All values below are estimates from a machine-learned model of what the named method would give, not calculations or measurements. Some random noise has been added.

Based on estimated r2SCAN+rVV10, the interfacial work of separation for Ag (111)/Al2O3 (0001) (corundum structure) with an amount of fluorine equivalent to 0.16 ML between film and substrate (remark: this method failed a lab check: a work of adhesion's change between two substrates) is estimated at 1.2 J/m2.
Within the estimated r²SCAN approximation, the impurity-modified work of separation for the Cu (111)/TiN (001) (rock salt type) boundary decorated with boron at an areal density of 7.0 nm^-2 (remark: not checked against measurements) takes the value 2.6 J/m2.
The estimated r²SCAN prediction for the work of separation after relaxation of HfSi2 (111) (C49 type) coated with Sn (100), with sulfur at 3.5 atoms per nm² at the boundary (remark: not checked against measurements) is about 0.27 J/m2.
Next is a layer of W (110) on a substrate of SiO2 (111) (α-cristobalite structure) with chromium at 0.40 monolayer coverage sandwiched between them (remark: this method failed a lab check: a work of adhesion's change between two substrates), where estimated r2SCAN+rVV10 puts the relaxed adhesion energy (work per area to split the interface, minimized over which surface keeps the impurity) at 2.05 J/m2.
The work of separation (relaxed, with the impurity staying on whichever surface gives the lower energy) for an interface holding an amount of boron equivalent to 1/3 ML between TiN (001) and YTaO4 (010) (M′-fergusonite type) (remark: this method failed a lab check: a work of adhesion's change between two substrates), according to estimated r2SCAN+rVV10, is 1.4 J/m2.
Evaluating the interfacial work of separation (both surfaces relaxed, impurity retained by the one that binds it more strongly) for an interface holding boron at 1.21 monolayer coverage between In (101) and HfO2 (001) (tetragonal zirconia structure) (remark: this method failed a lab check: a work of adhesion's change between two substrates) with estimated r2SCAN+rVV10 gives 0.4 J/m2.
The interfacial work of separation that estimated r2SCAN+rVV10 assigns to Y (0001) deposited over 5.2e14 atoms/cm² of chromium on MoB (112) (α-MoB type) (remark: this method has passed no lab check, and failed one on pairs that react) is about 3.6 J/m2.
As for TaSi2 (11-21) (C40 type) covered first with fluorine at a dose of 6.1e14 cm^-2 and then with CuAu (101) (remark: not checked against measurements), the work of adhesion (energy per area to part the interface into relaxed surfaces, leaving the impurity where the energy is lower) with estimated r²SCAN comes out at 0.84 J/m2.
Here the relaxed work of adhesion for the Au (111)/RhSi (001) (FeSi type) junction incorporating 3.7 atoms of sulfur per square nanometre (remark: not checked against measurements) is given by estimated r²SCAN as 0.36 J/m2.
